{"compound": "amorphous Se0.3Si0.26Ge0.24As0.2", "method": "an ML model of a learned potential", "density [g/cm^3]": 4.05}
{"compound": "barium calcium fluoride (BaCaF4)", "space_group": "P4/mmm, No. 123", "system": "sulfur on the fluorine site (S_F)", "method": "ML-HSE", "remark": "further charges may be stable", "ε(0/-) − E_v [eV]": 4.48}
{"compound": "bilayer Sb2S3 (space group 2)", "method": "ML-r2SCAN+rVV10", "remark": "this method failed a lab check", "work of adhesion (W_ad) [J m-2]": 0.291}
{"compound": "lead zirconium selenide (PbZr4Se8)", "space_group": "R-3m, No. 166", "system": "(0001) surface", "method": "ML-r2SCAN+rVV10", "work function φ [eV]": 3.57}
{"compound": "intermetallic Pd3Cu4", "space_group": "R-3m, No. 166", "method": "ML-r²SCAN", "ρ(300 K) [μΩ cm]": 3.42}
{"compound": "amorphous Ta0.43Mg0.41Zr0.16Ox", "method": "ML-r²SCAN", "remark": "a learned potential made the glass", "dielectric constant κ (static)": 17.0}
{"compound": "1L SnO/graphite", "method": "ML-r2SCAN+rVV10 with HSE06 band edges", "remark": "this method failed a lab check", "electron barrier height [eV]": 2.38}
{"compound": "Hf3Ge2(110) [P4/mbm] on CuSbS2(001) [Pnma]", "method": "ML-r2SCAN+rVV10", "remark": "this method failed a lab check", "ideal work of separation (W_sep) [J m-2]": 3.18}
{"compound": "gold bromide (AuBr3)", "space_group": "P2_1/c, No. 14", "method": "ML-r2SCAN+rVV10", "formation energy [eV/atom]": -0.17}
{"compound": "lithium lead cadmium bromide (Li2PbCdBr6)", "space_group": "R3, No. 146", "method": "ML-r2SCAN+rVV10", "effective mass (holes) [mₑ]": 1.98}
{"compound": "potassium thallium tungsten nitride (K4Tl2W6N15)", "space_group": "C2/m, No. 12", "system": "(0 0 1) surface", "method": "ML-r2SCAN+rVV10", "work function φ [eV]": 4.02}
{"compound": "lutetium zirconium bromide (Lu7Zr8Br16)", "space_group": "R-3m, No. 166", "method": "ML-r²SCAN", "formation energy [eV/atom]": -1.38}
{"compound": "(NO)(BrOF4)", "space_group": "Pnma, No. 62", "method": "ML-HSE", "ε_inf": 2.43}
{"compound": "RhNiCu", "space_group": "P4/nmm", "method": "ML-r²SCAN", "formation energy [eV/atom]": 0.03}
{"compound": "La3Ir2Cu", "space_group": "Pnma", "system": "(100) surface", "method": "ML-r²SCAN", "work function φ [eV]": 2.73}
{"compound": "gold selenide (AuSe2)", "space_group": "P2_1/c, No. 14", "method": "ML-r²SCAN", "formation energy [eV/atom]": -0.02}